Surrogate-model predictions

We ran ML-predicted r2SCAN+rVV10 on TiN(001) on CeO2(111) (fluorite structure) (remark: this method failed a lab check: a work of adhesion's change between two substrates) and found that its separation work is 1.61 J/m2.
When P6₃/mmc Ru(0001) grown on P6₃/mmc NiSb(10-10) is calculated with ML-predicted r2SCAN+rVV10, the ideal work of separation (W_sep) is 2.45 J/m2.
When Im-3m Fe(110) on P63mc MoN(10-10) is calculated with ML-predicted r2SCAN+rVV10, the ideal work of separation (W_sep) is 4.2 J/m2.
We ran ML-predicted r2SCAN+rVV10 on I4/mmm SrGa₄(112) grown on Pm-3m BaMoO₃(100) and found that its ideal work of separation (W_sep) is 1.4 J/m2.
When Fd-3m Bi₂Ru₂O₇(111) grown on P6₃/mcm Ti₅Si₃(0001) is calculated with ML-predicted r2SCAN+rVV10, the ideal work of separation (W_sep) is 4.93 J/m2.
We ran ML-predicted r2SCAN+rVV10 on Fm-3m Pt(100) grown on Pm-3m NdHg(111) and found that its ideal work of separation (W_sep) is 4.21 J/m2.
We ran ML-predicted r2SCAN+rVV10 on Cmcm YGe₃(001) grown on Fm-3m NiSi₂(110) and found that its ideal work of separation (W_sep) is 1.56 J/m2.
When P42/mnm MoO2(100) on I4/mmm Rb2HgO2(001) is calculated with ML-predicted r2SCAN+rVV10 (remark: this method failed a lab check: work of separation), the ideal work of separation (W_sep) is 0.32 J/m2.
We ran ML-predicted r2SCAN+rVV10 on Ni(111) on FeSi-structured CoSi(110) (remark: this method has passed no lab check, and failed one on pairs that react) and found that its separation work is 3.9 J/m2.
When P-3m1 PtSe₂(0001) grown on P2₁/m TaS₃(10-1) is calculated with ML-predicted r2SCAN+rVV10, the ideal work of separation (W_sep) is 0.25 J/m2.
When I-4 ZnGa2Te4(100) on F-43m BN(100) is calculated with ML-predicted r2SCAN+rVV10, the ideal work of separation (W_sep) is 0.67 J/m2.
We ran ML-predicted r2SCAN+rVV10 on Pm-3m YbIn(110) grown on P6₃/mmc GaSe(0001) (remark: this method failed a lab check: work of separation) and found that its ideal work of separation (W_sep) is 0.66 J/m2.
When P6₃/mmc VP(10-10) grown on Fm-3m CaS(100) is calculated with ML-predicted r2SCAN+rVV10 (remark: this method failed a lab check: work of separation), the ideal work of separation (W_sep) is 0.39 J/m2.
When P6/mmm YB2(11-20) on Cmcm NbB(001) is calculated with ML-predicted r2SCAN+rVV10, the ideal work of separation (W_sep) is 3.56 J/m2.
We ran ML-predicted r2SCAN+rVV10 on Fm-3m Pt(111) grown on Pm-3m Pd₃Sn(100) and found that its ideal work of separation (W_sep) is 3.63 J/m2.
When R-3c Ni₃C(01-12) grown on Fm-3m TbN(100) is calculated with ML-predicted r2SCAN+rVV10 (remark: this method failed a lab check: work of separation), the ideal work of separation (W_sep) is 2.66 J/m2.
When Pnma Ni₂Ge(001) grown on F-43m HoNiSb(110) is calculated with ML-predicted r2SCAN+rVV10 (remark: this method failed a lab check: work of separation), the ideal work of separation (W_sep) is 2.8 J/m2.
We ran ML-predicted r2SCAN+rVV10 on Cu(111) on N-terminated antiperovskite-structured Ti₃AlN(001) (remark: this method has passed no lab check, and failed one on pairs that react) and found that its separation work is 2.57 J/m2.
When Fdd2 Y₃Ge₅(010) grown on R-3m Bi₄Se₃(0001) is calculated with ML-predicted r2SCAN+rVV10, the ideal work of separation (W_sep) is 0.69 J/m2.
We ran ML-predicted r2SCAN+rVV10 on R3m ZrCl2(0001) on I4/mmm Ba2ZrO4(001) and found that its ideal work of separation (W_sep) is 0.2 J/m2.
When Pm-3m SrHg(110) on P4/nmm SrTiN2(001) is calculated with ML-predicted r2SCAN+rVV10 (remark: this method failed a lab check: work of separation), the ideal work of separation (W_sep) is 0.72 J/m2.
When Pm-3m YPt₃(111) grown on I4/mcm Nb₅Si₃(110) is calculated with ML-predicted r2SCAN+rVV10, the ideal work of separation (W_sep) is 3.96 J/m2.
We ran ML-predicted r2SCAN+rVV10 on Pnma PtSi(100) grown on Fm-3m HfN(100) and found that its ideal work of separation (W_sep) is 2.85 J/m2.
We ran ML-predicted r2SCAN+rVV10 on Ir(111) on C-terminated ζ-Fe2N-structured W₂C(110) (remark: this method has passed no lab check, and failed one on pairs that react) and found that its separation work is 3.84 J/m2.
We ran ML-predicted r2SCAN+rVV10 on I4/mmm K₂MgH₄(001) grown on I-42d ZnGeAs₂(100) and found that its ideal work of separation (W_sep) is 0.66 J/m2.
We ran ML-predicted r2SCAN+rVV10 on I222 Ag₂BaSnSe₄(010) grown on R-3m RbLuSe₂(0001) and found that its ideal work of separation (W_sep) is 0.33 J/m2.
When C2/m Ni₃Sn₄(20-1) grown on I222 Ag₂BaSnS₄(010) is calculated with ML-predicted r2SCAN+rVV10 (remark: this method failed a lab check: work of separation), the ideal work of separation (W_sep) is 1.04 J/m2.
We ran ML-predicted r2SCAN+rVV10 on P-3m1 CaMg₂Sb₂(10-11) grown on P4₂/mnm MgF₂(101) and found that its ideal work of separation (W_sep) is 0.65 J/m2.
We ran ML-predicted r2SCAN+rVV10 on Pnma PtGe(001) grown on F-43m TbNiSb(110) (remark: this method failed a lab check: work of separation) and found that its ideal work of separation (W_sep) is 1.96 J/m2.
We ran ML-predicted r2SCAN+rVV10 on Pm-3m BaSnO₃(110) grown on Fddd Sc₂Te₃(001) and found that its ideal work of separation (W_sep) is 1.44 J/m2.
When P4/nmm PaAs2(001) on Fm-3m TiN(100) is calculated with ML-predicted r2SCAN+rVV10, the ideal work of separation (W_sep) is 0.91 J/m2.
When P63/m Nb3S4(10-10) on Fm-3m Co2FeAl(110) is calculated with ML-predicted r2SCAN+rVV10, the ideal work of separation (W_sep) is 1.98 J/m2.